A fitted model's guesses for materials that may not exist (not calculations):

crystal & space group & theory & electron DOS mass mde [m₀] \\
\hline
CaTeCuO6 & P-31c & ML-DFT (r2SCAN) & 10.4 \\
C28H28CuN14 & P-1 & ML-r2SCAN+rVV10 & 13.1 \\
TiP2Se6 & Fdd2 & ML-r2SCAN+rVV10 & 5.6 \\
K10Be6Sn15S4O45 & #15 & ML-DFT (r2SCAN) & 0.89 \\
Rb2Sn2(AsH3) & #14 & ML-r2SCAN+rVV10 & 0.67 \\
Ba3Sr3Al2Se8Cl2 & P-6m2 & ML-r2SCAN+rVV10 & 0.62 \\
Ba3Gd6VO14 & #62 & ML-r2SCAN+U & 7.5 \\
barium hexafluoropalladate(IV) & #148 & ML-DFT (r2SCAN) & 10.1 \\
ditin trioxide & #148 & ML-r2SCAN+U & 3.4 \\
LiSrLaO3 & #62 & ML-DFT (r2SCAN) & 1.36 \\
C21H48N3NaZn & #1 & ML-r2SCAN+rVV10 & 1.23 \\
Ge2BiF6 & #164 & ML-DFT (r2SCAN) & 1.46 \\
In8GaCoW7Se25 & C2/c & ML-DFT (r2SCAN) & 2.50 \\
Ga3Ge3Sb2Br3Cl4 & #217 & ML-r2SCAN+rVV10 & 0.58 \\
Tl2ScCeSe4 & #10 & ML-r2SCAN+rVV10 & 2.68 \\
BaAg2GeTe3Se & #1 & ML-r2SCAN+rVV10 & 0.55 \\
Lu2AgCuO4 & #187 & ML-DFT (r2SCAN) & 0.86 \\
CaPuO4 & #65 & ML-DFT (r2SCAN) & 5.8 \\
SrScBSe4 & P21/m & ML-DFT (r2SCAN) & 1.42 \\
LaSb3Se6 & #11 & ML-r2SCAN+rVV10 & 0.79 \\
bismuth(III) oxychloride & #129 & ML-r2SCAN+rVV10 & 0.44 \\
TlAs2O6 & P-31m & ML-DFT (r2SCAN) & 0.38 \\
ZrP2S7 & #70 & ML-r2SCAN+rVV10 & 2.8 \\
anhydrous thallium alum & #147 & ML-r2SCAN+U & 1.37 \\
K2LiAlBi2 & Ibam & ML-r2SCAN+rVV10 & 0.57 \\
PuPd2F8 & #15 & ML-r2SCAN+U & 17.9 \\
TeAu2PuO6 & #146 & ML-DFT (r2SCAN) & 12.1 \\
Ca2YNaTe4 & #10 & ML-r2SCAN+rVV10 & 0.64 \\
KTlAg2Br4 & #23 & ML-r2SCAN+rVV10 & 1.34 \\
ordered Sr0.5Ca0.5ReO4 & #82 & ML-DFT (r2SCAN) & 4.8 \\
H6C5 & #2 & ML-r2SCAN+rVV10 & 3.7 \\
ordered Sr0.8Ca0.2O & #166 & ML-r2SCAN+rVV10 & 1.26 \\